A fitted model's guesses for materials that may not exist

compound; symmetry; method; elastic constant (C66) [GPa]
Zr2MgCBi; P4/mmm; ML-r²SCAN; 52.3
tetragonal WPd5Cu4; No. 123; ML-r²SCAN; 52.1
orthorhombic YAl2Sb; No. 63; ML-r²SCAN; 34.6
tetragonal MgHfCoZn; No. 99; ML-r²SCAN; 70.6
orthorhombic Pd3Rh2Pt2Ge4; No. 71; ML-r²SCAN; 66.3
tetragonal SrZnAuP; No. 129; ML-r²SCAN; 30.8
orthorhombic Y2Pd2Ga3; No. 63; ML-r²SCAN; 38.5
La3Co2B2S3; I4/mmm; ML-r²SCAN; 93.7
Pt4Ir5; I4/mmm; ML-r²SCAN; 118.3
La3Zr5Sb9; P21/m; ML-r²SCAN+rVV10; 49.3
monoclinic VPd2Ag6; No. 12; ML-r²SCAN; 54.7
tetragonal Pt8Ca; No. 136; ML-r²SCAN; 64.7
tetragonal ordered Mg0.2Hg0.8Te; No. 119; ML-r²SCAN+rVV10; 8.5
triclinic C11H10Cl2CuFAs2Se2; No. 2; ML-r²SCAN+rVV10; 6.2
MnO5Ga; P4/mmm; ML-r²SCAN; 37.5
monoclinic ordered Mg0.8Cd0.2Te; No. 4; ML-r²SCAN+rVV10; 13.3
tetragonal La5Co2Sn; No. 140; ML-r²SCAN; 16.5
orthorhombic ordered PbZr0.2Ti0.8O3; No. 35; ML-r²SCAN; 72.8
Al2Ge; Cmcm; ML-r²SCAN; 26.9
tetragonal LaCr5P5AuO; No. 119; ML-r²SCAN; 58.1
tetragonal CaNi4Zn2; No. 109; ML-r²SCAN; 45.6
monoclinic Sr7CrGa6CuSe18; No. 4; ML-r²SCAN; 21.6
MgIn5Rh2Au4; Cmmm; ML-r²SCAN; 32.7
orthorhombic Lu3Os; No. 62; ML-r²SCAN; 39.2